Q: What does ML-r2SCAN+rVV10 with HSE06 band edges give for P42/mnm CoF2(100) on P63/mmc K3N(0001)?
A: The VBO (CoF2 relative to K3N) is -3.01 eV.

Q: What does ML-r2SCAN+rVV10 with HSE06 band edges give for the tetragonal NbO2(101)/orthorhombic MoO3(100) heterojunction?
A: The VBO (NbO2 relative to MoO3) is 2.10 eV.

Task: estimate the ML-r2SCAN+rVV10 with HSE06 band edges result for the orthorhombic InPO4(010)/cubic RbHgF3(100) heterojunction.
Answer: VBO (InPO4 relative to RbHgF3) -0.99 eV

Q: What does ML-r2SCAN+rVV10 with HSE06 band edges give for P2/c InTaO4(110) on R-3m B2Te3(0001)?
A: The VBO (InTaO4 relative to B2Te3) is -2.68 eV.

Q: What does ML-r2SCAN+rVV10 with HSE06 band edges give for the monoclinic GdTaO4(001)/trigonal SrMg2Bi2(0001) heterojunction (remark: 4f levels left out)?
A: The VBO (GdTaO4 relative to SrMg2Bi2) is -5.23 eV.

Q: What does ML-r2SCAN+rVV10 with HSE06 band edges give for the trigonal Nd2O3(0001)/rhombohedral Al2O3(01-12) heterojunction, fit 2 (remark: 4f levels left out)?
A: The VBO (Nd2O3 relative to Al2O3) is 0.66 eV.

Q: What does ML-r2SCAN+rVV10 with HSE06 band edges give for the orthorhombic RuP2(010)/orthorhombic ZrO2(110) heterojunction?
A: The VBO (RuP2 relative to ZrO2) is 2.88 eV.

Task: estimate the ML-r2SCAN+rVV10 with HSE06 band edges result for the cubic CaF2(110)/tetragonal CuInSe2(110) heterojunction.
Answer: VBO (CaF2 relative to CuInSe2) -5.11 eV

Task: estimate the ML-r2SCAN+rVV10 with HSE06 band edges result for P21/c Ba2TiO4(10-1) on P4/nmm WO3(001).
Answer: VBO (Ba2TiO4 relative to WO3) 0.82 eV

Task: estimate the ML-r2SCAN+rVV10 with HSE06 band edges result for the orthorhombic Bi2O2S(021)/rhombohedral KNdS2(10-14) heterojunction, fit 2 (remark: 4f levels left out).
Answer: VBO (Bi2O2S relative to KNdS2) 0.06 eV

Task: estimate the ML-r2SCAN+rVV10 with HSE06 band edges result for the cubic CaS(100)/rhombohedral NaYS2(0001) heterojunction, fit 3.
Answer: VBO (CaS relative to NaYS2) -0.27 eV

Task: estimate the ML-r2SCAN+rVV10 with HSE06 band edges result for the tetragonal InGaAs2(112) [zincblende (110)]/tetragonal CuInS2(110) heterojunction.
Answer: VBO (InGaAs2 relative to CuInS2) 0.57 eV

Task: estimate the ML-r2SCAN+rVV10 with HSE06 band edges result for the cubic PbSe(110)/tetragonal Y2Ge2O7(001) heterojunction.
Answer: VBO (PbSe relative to Y2Ge2O7) 3.75 eV

Task: estimate the ML-r2SCAN+rVV10 with HSE06 band edges result for the trigonal CaCd2P2(10-11)/monoclinic TiS3(001) heterojunction.
Answer: VBO (CaCd2P2 relative to TiS3) 0.77 eV

Q: What does ML-r2SCAN+rVV10 with HSE06 band edges give for the monoclinic Al2O3(100)/tetragonal InGaAs2(100) [zincblende (110)] heterojunction?
A: The VBO (Al2O3 relative to InGaAs2) is -2.87 eV.

Task: estimate the ML-r2SCAN+rVV10 with HSE06 band edges result for the orthorhombic Li3PO4(101)/tetragonal InPS4(100) heterojunction.
Answer: VBO (Li3PO4 relative to InPS4) -0.61 eV

Q: What does ML-r2SCAN+rVV10 with HSE06 band edges give for the orthorhombic LiC(101)/tetragonal CuInSe2(110) heterojunction?
A: The VBO (LiC relative to CuInSe2) is -2.68 eV.

Task: estimate the ML-r2SCAN+rVV10 with HSE06 band edges result for the cubic NaI(110)/orthorhombic AgCuS(010) heterojunction.
Answer: VBO (NaI relative to AgCuS) -1.43 eV

Task: estimate the ML-r2SCAN+rVV10 with HSE06 band edges result for the rhombohedral MgTiO3(10-14)/tetragonal MgH2(101) heterojunction.
Answer: VBO (MgTiO3 relative to MgH2) -1.69 eV

Q: What does ML-r2SCAN+rVV10 with HSE06 band edges give for the orthorhombic CaNb2O4(100)/O(10-10) [P3121] heterojunction?
A: The VBO (CaNb2O4 relative to O) is 2.83 eV.

Task: estimate the ML-r2SCAN+rVV10 with HSE06 band edges result for R-3c IrF3(10-11) on Fm-3m SrO(100), fit 2.
Answer: VBO (IrF3 relative to SrO) 0.05 eV

Task: estimate the ML-r2SCAN+rVV10 with HSE06 band edges result for the trigonal SnS2(0001)/cubic Ge(110) heterojunction.
Answer: VBO (SnS2 relative to Ge) -1.67 eV

Q: What does ML-r2SCAN+rVV10 with HSE06 band edges give for I-42d CuInS2(110) on C2/m Al2O3(100)?
A: The VBO (CuInS2 relative to Al2O3) is 2.52 eV.

Task: estimate the ML-r2SCAN+rVV10 with HSE06 band edges result for the orthorhombic GeF2(100)/SiC(111)B [F-43m] heterojunction.
Answer: VBO (GeF2 relative to SiC) -1.10 eV